Ra2La4Ta3BiO18 [R-3, no. 148] | ML-DFT (r2SCAN) | bulk modulus −V(∂P/∂V) 116 GPa